At the ML-r2SCAN+rVV10 with HSE06 band edges level, an orthorhombic PdS2(001)/tetragonal MgF2(110) stack, fit 2 shows a valence-band edge of the film above that of the substrate of 6.00 eV.

At the ML-r2SCAN+rVV10 with HSE06 band edges level, a cubic Na2O(110)/cubic La2Zr2O7(110) stack shows a valence-band edge of the film above that of the substrate of 0.84 eV.

According to ML-r2SCAN+rVV10 with HSE06 band edges, an orthorhombic BeSiN2(100)/hexagonal MoTe2(0001) stack has a valence-band edge of the film above that of the substrate of -2.02 eV.

At the ML-r2SCAN+rVV10 with HSE06 band edges level, R-3m KLaO2(10-14) on R-3m Ge4As2Te7(0001) shows a valence-band edge of the film above that of the substrate of -1.00 eV.

At the ML-r2SCAN+rVV10 with HSE06 band edges level, a cubic GeTe(100)/monoclinic SrBi2O4(100) stack shows a valence-band edge of the film above that of the substrate of 1.82 eV.

According to ML-r2SCAN+rVV10 with HSE06 band edges, an orthorhombic MoO3(100)/orthorhombic InSbS3(001) stack has a valence-band edge of the film above that of the substrate of -2.38 eV.

At the ML-r2SCAN+rVV10 with HSE06 band edges level, a cubic MgO(100)/cubic LiAlGe(100) stack shows a valence-band edge of the film above that of the substrate of -4.24 eV.

At the ML-r2SCAN+rVV10 with HSE06 band edges level, a rhombohedral CuRhO2(01-12)/tetragonal Bi2O2Se(103) stack shows a valence-band edge of the film above that of the substrate of 0.06 eV.

At the ML-r2SCAN+rVV10 with HSE06 band edges level, a cubic NaBr(100)/orthorhombic InS(010) stack, fit 2 shows a valence-band edge of the film above that of the substrate of -1.39 eV.

According to ML-r2SCAN+rVV10 with HSE06 band edges, a cubic K3AuO(110)/cubic CaO(100) stack has a valence-band edge of the film above that of the substrate of 1.18 eV.

According to ML-r2SCAN+rVV10 with HSE06 band edges, a cubic Li2S(110)/hexagonal CdS(0001)A stack has a valence-band edge of the film above that of the substrate of -0.20 eV.

According to ML-r2SCAN+rVV10 with HSE06 band edges, 4H SiC(11-20) on Fd-3m Ge(111), fit 2 has a valence-band edge of the film above that of the substrate of -1.64 eV.

At the ML-r2SCAN+rVV10 with HSE06 band edges level, a cubic InSb(100)/cubic MgSe(100) stack shows a valence-band edge of the film above that of the substrate of 1.68 eV.

At the ML-r2SCAN+rVV10 with HSE06 band edges level, P21/c GeS2(001) on P63/m Ca5P3O12F(11-20) shows a valence-band edge of the film above that of the substrate of 0.38 eV.

According to ML-r2SCAN+rVV10 with HSE06 band edges, Pn-3m Ag2O(110) on Imma Ca3GeO(011) has a valence-band edge of the film above that of the substrate of -1.41 eV.

At the ML-r2SCAN+rVV10 with HSE06 band edges level, an orthorhombic NdGaO3(001)/cubic MgTe2(100) stack (remark: 4f levels left out) shows a valence-band edge of the film above that of the substrate of -3.03 eV.